Estimates, from a fitted model

ML-estimated band gap [eV]:
Ba3Ca0.8Sr0.2Ta2O9 4.3
Sr0.1Ba0.9Te 3.1
Zr0.9Ti0.1P2O7 4.9
O4PTa 3.7
GeOSe (#154) 3.1
Fe2SiTe4Zn 1.0
ZnS0.82O0.18 3.1
Ca2Ce3P3Pb2O18 3.0